Learned estimates of DFT results for known or invented materials (not simulated directly)

Q: What does ML-r2SCAN+U+rVV10 shifted to the HSE06 gap give for Br8 Cr1 Li3 Na3 (C2/m)?
A: The refractive index at 589 nm is 1.8.

Q: What does ML-r2SCAN shifted to the HSE06 gap give for ordered BeTe0.5Se0.5 (I-42d)?
A: The refractive index at 589 nm is 2.6.

Q: What does ML-r2SCAN+U shifted to the HSE06 gap give for F13 Mo2 Tl5 (C2/m)?
A: The refractive index at 589 nm is 1.8.

Task: estimate the ML-r2SCAN shifted to the HSE06 gap result for B3 Li1 O9 Si1 Sr2 (Fmmm).
Answer: refractive index at 589 nm 1.7

Q: What does ML-r2SCAN shifted to the HSE06 gap give for Sr8Nd2Hf3Be2Ge6O31 (Pc)?
A: The refractive index at 589 nm is 1.9.

Q: What does ML-r2SCAN shifted to the HSE06 gap give for N2 Se6 Tb3 Y3 (P-1)?
A: The refractive index at 589 nm is 2.8.

Q: What does ML-r2SCAN+U give for Cr1 Mg2 O6 Sr1 (P1)?
A: The refractive index at 589 nm is 2.2.

Task: estimate the ML-r2SCAN+rVV10 shifted to the HSE06 gap result for F11 O1 P3 Po1 (P2/m).
Answer: refractive index at 589 nm 1.6

Q: What does ML-r2SCAN+rVV10 shifted to the HSE06 gap give for Ga2 Se4 Te1 (I4/m)?
A: The refractive index at 589 nm is 3.5.

Q: What does ML-r2SCAN+U shifted to the HSE06 gap give for F9 Mn1 Tl3 Zn2 (P-3m1)?
A: The refractive index at 589 nm is 1.8.

Q: What does ML-r2SCAN+rVV10 shifted to the HSE06 gap give for Cs1 Ho1 S1 Se1 (P6_3mc)?
A: The refractive index at 589 nm is 2.3.

Q: What does ML-r2SCAN shifted to the HSE06 gap give for Cs1 F6 Pt1 Tl1 (P312)?
A: The refractive index at 589 nm is 1.6.

Q: What does ML-r2SCAN+rVV10 shifted to the HSE06 gap give for LaB2O4Cl (P-1)?
A: The refractive index at 589 nm is 1.8.

Q: What does ML-r2SCAN shifted to the HSE06 gap give for K3 La1 O6 Y2 (C2/m)?
A: The refractive index at 589 nm is 1.8.

Q: What does ML-r2SCAN+rVV10 shifted to the HSE06 gap give for C12H12Cu2N8 (P2_1/c)?
A: The refractive index at 589 nm is 1.9.

Q: What does ML-r2SCAN+U shifted to the HSE06 gap give for Cr2 Mn1 O6 Tl2 (C2/m)?
A: The refractive index at 589 nm is 2.8.

Q: What does ML-r2SCAN+rVV10 shifted to the HSE06 gap give for Na1 S1 Sc1 Se1 (P6_3mc)?
A: The refractive index at 589 nm is 2.6.

Q: What does ML-r2SCAN+U shifted to the HSE06 gap give for Ca2 Fe1 H1 O13 Sc2 Si3 (P2_1/m)?
A: The refractive index at 589 nm is 1.8.

Task: estimate the ML-r2SCAN+rVV10 shifted to the HSE06 gap result for Cs3 H6 Pt2 Ra2 Ru1 (P312).
Answer: refractive index at 589 nm 2.5

Q: What does ML-r2SCAN+rVV10 shifted to the HSE06 gap give for Cl4 Li1 Y1 (C2/m)?
A: The refractive index at 589 nm is 1.8.

Q: What does ML-r2SCAN+U shifted to the HSE06 gap give for Nb1 O6 Sn2 Y1 (Fm-3m)?
A: The refractive index at 589 nm is 2.6.

Task: estimate the ML-r2SCAN shifted to the HSE06 gap result for KTl2SiF8 (P-1).
Answer: refractive index at 589 nm 1.7

Q: What does ML-r2SCAN+rVV10 shifted to the HSE06 gap give for Mn1 S1 Sn1 Te1 (C2)?
A: The refractive index at 589 nm is 4.1.

Q: What does ML-r2SCAN+U shifted to the HSE06 gap give for calcium pyroniobate (C2/m)?
A: The refractive index at 589 nm is 1.9.

Q: What does ML-r2SCAN shifted to the HSE06 gap give for Be3CrN3 (P63/mmc)?
A: The refractive index at 589 nm is 3.2.

Q: What does ML-r2SCAN shifted to the HSE06 gap give for Mo1 O7 Si2 (C2)?
A: The refractive index at 589 nm is 1.8.

Q: What does ML-r2SCAN+rVV10 shifted to the HSE06 gap give for Sr5Mg4SbAs5 (P-4)?
A: The refractive index at 589 nm is 3.4.

Q: What does ML-r2SCAN+rVV10 shifted to the HSE06 gap give for C10H10Ag2O8S2 (P2_1/c)?
A: The refractive index at 589 nm is 1.8.

Task: estimate the ML-r2SCAN shifted to the HSE06 gap result for Er3Pt3O10F (P21/c).
Answer: refractive index at 589 nm 2.5

Q: What does ML-r2SCAN+rVV10 shifted to the HSE06 gap give for C9H6N6 (P-1)?
A: The refractive index at 589 nm is 1.9.

Task: estimate the ML-r2SCAN+U shifted to the HSE06 gap result for La1 Mo1 O6 Ra2 (Immm).
Answer: refractive index at 589 nm 2.3

Q: What does ML-r2SCAN shifted to the HSE06 gap give for Ag1 Ba1 S3 Y1 (Pnma)?
A: The refractive index at 589 nm is 2.5.